Machine-learning estimates, not calculations

Calculations on the (C$_{\mathrm{i}}$ + Ti$_{\mathrm{Ga}}$) complex in gallium arsenide (GaAs) with ML-predicted HSE06 (remark: shallow levels aren't counted) yield an acceptor ionization energy (0/−1) of 0.97 eV.
With surrogate HSE06, we obtain for the (C$_{\mathrm{i}}$ + F$_{\mathrm{N}}$) complex in gallium nitride (GaN) a binding energy (neutral defects, isolated defects minus complex) of 2.46 eV.
With estimated HSE06, we obtain for the (Mo$_{\mathrm{Hf}}$ + Fe$_{\mathrm{Hf}}$) complex in orthorhombic hafnium oxide (HfO$_2$) [Pca2$_1$] a binding energy (Fe$_{\mathrm{Hf}}^{0}$ + Mo$_{\mathrm{Hf}}^{+2}$ → (Fe$_{\mathrm{Hf}}$–Mo$_{\mathrm{Hf}}$)$^{+2}$, isolated defects minus complex) of 0.1 eV.
Calculations on the (Vac$_{\mathrm{Ga}}$ + C$_{\mathrm{Ga}}$) complex in β-Ga$_2$O$_3$ with ML-HSE06 (remark: shallow levels aren't counted) yield a donor ionization energy (+1/0) of 2.94 eV.
With estimated HSE06, we obtain for As on O's site next to interstitial Li in alpha-quartz SiO2 [P3221] (remark: shallow levels aren't counted) a (+1/0) defect level above the top of the valence band of 2.72 eV.
Calculations on He migration by the interstitial mechanism in CoSi2 [Fm-3m] (fluorite-type) with estimated r2SCAN yield a migration barrier of 0.28 eV.
Calculations on the (Cu$_{\mathrm{i}}$ + Si$_{\mathrm{Al}}$) complex in alpha-Al$_2$O$_3$ with estimated HSE06 (remark: shallow levels aren't counted) yield a (0/−2) defect level below the bottom of the conduction band of 0.89 eV.
With estimated r2SCAN, we obtain for Hf hopping between interstitial positions in diamond-cubic C (+4 charge state) a migration barrier of 2.86 eV.
Calculations on Na hopping between interstitial positions in monoclinic ZrO$_2$ (+1 charge state) with surrogate r2SCAN yield a migration barrier of 2.32 eV.
Calculations on Se migration by the vacancy mechanism in YF3 [Pnma] (orthorhombic, on F's site, paired with a vacancy of F, charge -2) with ML-r2SCAN yield a migration barrier of 2.33 eV.
Calculations on Si on B's site next to Zn on B's site in h-BN [P63/mmc] with surrogate HSE06 (remark: shallow levels aren't counted) yield a (+1/0) defect level above the top of the valence band of 0.7 eV.
Calculations on F on O's site next to Li on In's site in bixbyite In2O3 [Ia-3] with ML-estimated HSE06 (remark: shallow levels aren't counted) yield a (+1/0) defect level above the top of the valence band of 0.72 eV.